Estimated by a model fitted to DFT

At the ML-estimated r2SCAN+rVV10 level, TiO2(001) (brookite type) with a Ta(110) overlayer (remark: this method failed a lab check: a work of adhesion's change between two substrates) shows a work of interfacial separation per unit area of 2.64 J/m2.

According to ML-estimated r2SCAN+rVV10, P6/mmm VB2(10-12) on I4/m Ti4O5(001) has an interface separation energy of 2.97 J/m2.

According to ML-estimated r2SCAN+rVV10, V(110) on MoN(10−11) (δ-MoN structure) (remark: this method has passed no lab check, and failed one on pairs that react) has a work of interfacial separation per unit area of 5.18 J/m2.

At the ML-estimated r2SCAN+rVV10 level, pseudobrookite-structured Ta3N5(011) with a Hf(0001) overlayer (remark: this method failed its lab check) shows a work of interfacial separation per unit area of 3.42 J/m2.

According to ML-estimated r2SCAN+rVV10, NaCl(110) on a Sr2Nb2O7(010) substrate has an interface separation energy of 0.68 J/m2.

At the ML-estimated r2SCAN+rVV10 level, AlSb(110) on an AgAlSe2(103) substrate shows an interface separation energy of 0.75 J/m2.

At the ML-estimated r2SCAN+rVV10 level, Fe2B(001) on a Co2B(211) substrate shows an interface separation energy of 4.71 J/m2.

At the ML-estimated r2SCAN+rVV10 level, Ni3Si(111) on a NiMnSb(111) substrate shows an interface separation energy of 3.56 J/m2.

According to ML-estimated r2SCAN+rVV10, SrGeTeO6(0001) on a TlAgTe(001) substrate has an interface separation energy of 1.13 J/m2.

At the ML-estimated r2SCAN+rVV10 level, SrAgP(10-10) on a trigonal La2O3(0001) substrate shows an interface separation energy of 0.47 J/m2.

According to ML-estimated r2SCAN+rVV10, LaGa2(0001) on a Cu3PSe4(010) substrate (remark: this method failed a lab check: work of separation) has an interface separation energy of 2.74 J/m2.

At the ML-estimated r2SCAN+rVV10 level, I41/a CaWO4(001) on I-42m Zr3GeO8(001) shows an interface separation energy of 2.2 J/m2.

At the ML-estimated r2SCAN+rVV10 level, Fm-3m ZrC(100) on Pm-3m NdHg(111) shows an interface separation energy of 1.75 J/m2.

According to ML-estimated r2SCAN+rVV10, ZnSe(110) on a Li2O(111) substrate has an interface separation energy of 0.27 J/m2.

According to ML-estimated r2SCAN+rVV10, HfMo2(100) on a HoS(100) substrate has an interface separation energy of 2.53 J/m2.

At the ML-estimated r2SCAN+rVV10 level, R-3m Sb(0001) on R-3c Cr2O3(0001) (remark: this method failed a lab check: work of separation) shows an interface separation energy of 0.76 J/m2.